Estimated by a model fitted to DFT

Within estimated HSE06, Si at a site normally held by O and one Al atom in place of a host La atom on neighbouring sites in hexagonal La2O3 in P-3m1 is found to have a reaction energy gain for Al_La(0) + Si_O(+2) → Al_La–Si_O(+2) of 1.73 eV.
A vacant gallium site beside a Re_Ga substitution in ZB GaAs was studied in estimated HSE06, where its pair binding energy at total charge +1 equals 0.77 eV.
Within ML-predicted HSE06, a nearest-neighbor pair of interstitial Cu and a K_Si substitution in alpha-quartz SiO2 is found to have a pair binding energy at total charge +3 of 0.28 eV.
Arsenic substituting for germanium paired with a copper interstitial in alpha-quartz GeO2 was studied in estimated HSE06, where its binding energy (positive if they attract) (As_Ge(-1) + Cu_i(-1) → As_Ge–Cu_i(-2)) equals 0.49 eV.
The Mg_Ga-V_Ga complex in wurtzite GaN in P63mc was studied in estimated HSE06, where its defect-pair binding energy for Mg_Ga(-1) + v_Ga(-1) → Mg_Ga–v_Ga(-2) equals -0.31 eV.
The nearest-neighbour configuration of the S-on-Si substitution and a single Li interstitial in diamond cubic Si was studied in ML-HSE06, where its binding energy of the +2 complex equals -0.16 eV.
Within surrogate HSE06, a complex of the Na_i defect and In substituting for Al at nearest-neighbour separation in theta-Al2O3 is found to have a binding energy (positive if they attract) (between neutral defects) of 0.37 eV.
Sr at a site normally held by Si directly beside a single Ti atom replacing Si in HfSiO4 in I41/amd was studied in ML-predicted HSE06, where its binding energy at E_F = the conduction band's bottom equals -1.03 eV.
Within estimated HSE06, the nearest-neighbour configuration of Ni occupying one Zr site and the Ge_Zr substitutional defect in monoclinic ZrO2 is found to have an association energy for Ge_Zr(0) + Ni_Zr(+1) → Ge_Zr–Ni_Zr(+1) of 0.47 eV.
Within estimated HSE06, Ta on W's site next to Ta on W's site in tungstenite (WS2) in P63/mmc is found to have a neutral-state association energy of -0.63 eV.
Within surrogate HSE06, W at a site normally held by Hf in the first coordination shell of one Ti atom in place of a host Hf atom in HfO2 in Pca21 is found to have a binding energy (positive if they attract) (Ti_Hf(-1) + W_Hf(-3) → Ti_Hf–W_Hf(-4)) of -0.12 eV.
The C_O-N_i pair in Hf0.5Zr0.5O2 in hafnia's polar orthorhombic form, with Hf and Zr in alternate (001) planes was studied in estimated HSE06, where its stabilization energy of the pair in C_O(+1) + N_i(-1) → C_O–N_i(0) equals 2.36 eV.
B on C's site next to a vacancy of C in diamond was studied in ML-HSE06, where its binding energy in the neutral charge state equals 3.88 eV.
A complex of Mo at a site normally held by In and one Ta atom in place of a host In atom at nearest-neighbour separation in bixbyite In2O3 was studied in estimated HSE06, where its binding energy (positive if they attract) (Mo_In(+1) + Ta_In(+2) → Mo_In–Ta_In(+3)) equals -0.57 eV.
Within ML-estimated HSE06, Mn replacing a Sn atom next to Zn on the Sn site in α-SnO in P4/nmm is found to have a charge-neutral pair binding energy of 0.4 eV.
The first-neighbour pair formed by Ni at an interstitial site and Sn at a site normally held by Ge in diamond-cubic Ge was studied in ML-predicted HSE06, where its binding energy (positive if they attract) (between neutral defects) equals -0.03 eV.
Li at a site normally held by In and one Sb atom in place of a host Zn atom side by side in InGaZnO4 in P2/m (an ordered alloy) was studied in surrogate HSE06, where its binding energy (positive if they attract) (Li_In(-2) + Sb_Zn(+1) → Li_In–Sb_Zn(-1)) equals 0.85 eV.
Within surrogate HSE06, substitutional Ca on the Mo site as a nearest neighbour of the Li interstitial in molybdenite (MoS2) in P63/mmc is found to have a defect-pair binding energy for Ca_Mo(-2) + Li_i(+1) → Ca_Mo–Li_i(-1) of 0.94 eV.
A nearest-neighbor pair of a nickel atom at an interstitial site and fluorine replacing an oxygen atom in β-Ga2O3 was studied in surrogate HSE06, where its neutral-state association energy equals 0.21 eV.
Within surrogate HSE06, Na on the La site paired with Ta on the La site in rhombohedral LaAlO3 in R-3c is found to have a charge-neutral pair binding energy of 8.33 eV.
Within estimated HSE06, a complex of Al on the Mg sublattice and Ag occupying one Mg site at nearest-neighbour separation in MgO in Fm-3m is found to have a stabilization energy of the pair in Ag_Mg(+1) + Al_Mg(+1) → Ag_Mg–Al_Mg(+2) of -0.25 eV.
Within ML-estimated HSE06, a Na interstitial beside Cl replacing a C atom in 3C-SiC is found to have a binding energy of the pair in charge state +4 of -1.38 eV.
Within ML-predicted HSE06, the first-neighbour pair formed by the Zn_i defect and one Y atom in place of a host Zn atom in wurtzite ZnO is found to have a reaction energy gain for Y_Zn(+1) + Zn_i(+2) → Y_Zn–Zn_i(+3) of -0.9 eV.
Within ML-HSE06, Na occupying one Ti site and an extra Cl atom between lattice sites on neighbouring sites in anatase TiO2 in I41/amd is found to have a E_B (neutral) of 2.5 eV.
Cu at an In site next to a F atom at an interstitial site in zinc-blende InP in F-43m was studied in ML-predicted HSE06, where its defect-pair binding energy for Cu_In(0) + F_i(+1) → Cu_In–F_i(+1) equals 0.61 eV.
Within ML-estimated HSE06, the Si_Zn-Na_i pair in sphalerite ZnSe is found to have an energy released by the reaction Si_Zn(0) + Na_i(+1) → Si_Zn–Na_i(+1) of 0.3 eV.
Br occupying one O site directly beside one Na atom in an interstitial position in rutile SnO2 was studied in ML-HSE06, where its complex binding energy with E_F at the conduction band's bottom equals -0.2 eV.
Within estimated HSE06, one Sc atom in place of a host Al atom paired with an extra Li atom between lattice sites at nearest-neighbour distance in wurtzite AlN is found to have an energy gain upon Sc_Al(0) + Li_i(-1) → Sc_Al–Li_i(-1) of 0.85 eV.
Carbon on the oxygen site neighboring the vanadium interstitial in Si2N2O in Cmc2_1 was studied in estimated HSE06, where its binding energy of the complex (positive if bound) for n-type limit, E_F = E_c equals -0.27 eV.
Within ML-HSE06, the nearest-neighbour configuration of one Ge atom in place of a host Si atom and F at an interstitial site in ZrSiO4 in I41/amd is found to have a binding energy in the neutral charge state of 0.22 eV.
Within surrogate HSE06, a complex of an As atom occupying a B site and substitutional Li on the B sublattice in c-BAs is found to have a charge-conserving binding energy for As_B(+1) + Li_B(-2) → As_B–Li_B(-1) of 0.97 eV.
Within ML-HSE06, the V_N-F_i complex in BN in F-43m is found to have a binding energy (positive if they attract) (Fermi level at the conduction band's bottom) of 1.76 eV.